Properties predicted by machine learning for known or invented materials:

We ran ML-hybrid DFT (HSE06) on AcNbO4 (P2/c) and found that its static relative permittivity is 17.0.